Cu2InLa8 (space group #12) by ML-DFT (r2SCAN) → unscreened Drude plasma frequency ħω_p 2.39 eV
NPr3Tl (space group #221) by ML-DFT (r2SCAN) → unscreened Drude plasma frequency ħω_p 3.21 eV
PS3Sc8Se4 (space group #166) by ML-DFT (r2SCAN) → unscreened Drude plasma frequency ħω_p 3.41 eV
Ca2TiTaW4 (space group P2/m) by ML-DFT (r2SCAN) → unscreened Drude plasma frequency ħω_p 3.82 eV
Ga4RuSc (space group #51) by ML-DFT (r2SCAN) → unscreened Drude plasma frequency ħω_p 3.72 eV
Sr2Ir4Zn3P (space group P-4m2) by ML-DFT (r2SCAN) → unscreened Drude plasma frequency ħω_p 3.20 eV
Cd2Mg5Sc4 (space group #10) by ML-DFT (r2SCAN) → unscreened Drude plasma frequency ħω_p 3.20 eV
Al3Co4GaY2 (space group #115) by ML-DFT (r2SCAN) → unscreened Drude plasma frequency ħω_p 2.73 eV
CuGa2Rh (space group #67) by ML-DFT (r2SCAN) → unscreened Drude plasma frequency ħω_p 2.28 eV
Au2Mg8Rh (space group #12) by ML-DFT (r2SCAN) → unscreened Drude plasma frequency ħω_p 5.68 eV
ZrSn3GeTe6 (space group R3m) by ML-r2SCAN+rVV10 → unscreened Drude plasma frequency ħω_p 1.18 eV
Cu4Au3Al (space group Immm) by ML-DFT (r2SCAN) → unscreened Drude plasma frequency ħω_p 6.81 eV
AsSr4 (space group #221) by ML-r2SCAN+rVV10 → unscreened Drude plasma frequency ħω_p 1.79 eV
CaGa2Si2 (space group #139) by ML-DFT (r2SCAN) → unscreened Drude plasma frequency ħω_p 6.10 eV
Pa3Si3Yb (space group #166) by ML-DFT (r2SCAN) → unscreened Drude plasma frequency ħω_p 1.71 eV
Au2Ca3Sn4 (space group #44) by ML-DFT (r2SCAN) → unscreened Drude plasma frequency ħω_p 3.52 eV